ML-DFT-r2SCAN gives V2NaO5 (space group #11) a r2SCAN-calculated ε_inf of 4.45.
ML-r2SCAN and r2SCAN+rVV10 predicts that hexagonal PrO3H3 has an electronic part of the relative permittivity (ε_el) of 3.15.
ML-r2SCAN+U and HSE06 gives SrMn2As2O8 (space group P2) an electronic part of the relative permittivity (ε_el) of 3.03.
ML-DFT-HSE06 predicts that InBaNaO3 (space group #12) has an electronic part of the relative permittivity (ε_el) of 3.64.
ML-HSE06, on the structure from r2SCAN predicts that GeTe2 (space group #205) has an optical dielectric constant ε_∞ calculated with HSE06 of 15.0.
ML-r2SCAN and r2SCAN+rVV10 gives TiCs2Br6 (space group #225) an electronic part of the relative permittivity (ε_el) of 3.73.
ML-HSE06, on the structure from r2SCAN gives perovskite HfCdO3 an optical dielectric constant ε_∞ calculated with HSE06 of 4.45.
ML-DFT-HSE06 predicts that InRbPo2 (space group #2) has an electronic part of the relative permittivity (ε_el) of 6.72.
ML-DFT-HSE06 predicts that NbTiBiO6 (space group #33) has an electronic part of the relative permittivity (ε_el) of 5.68.
ML-r2SCAN and r2SCAN+rVV10 predicts that Ba3Sb2 (space group Pnma) has an electronic part of the relative permittivity (ε_el) of 9.0.
ML-DFT-HSE06 predicts that Ta2Cr2O11 (space group #166) has an electronic part of the relative permittivity (ε_el) of 4.28.
ML-r2SCAN and HSE06 predicts that TiRb2F8 (space group #12) has an electronic part of the relative permittivity (ε_el) of 2.02.
ML-DFT-r2SCAN gives CsAl3O5 (space group P21/c) a r2SCAN-calculated ε_inf of 2.64.
ML-r2SCAN0 predicts that Ti2Ac2O7 (space group #18) has an electronic part of the relative permittivity (ε_el) of 4.48.
ML-DFT-HSE06 predicts that CuSeO4·H2O (space group #2) has an electronic part of the relative permittivity (ε_el) of 2.96.
ML-DFT-r2SCAN predicts that CsCO (space group #165) has an electronic part of the relative permittivity (ε_el) of 2.78.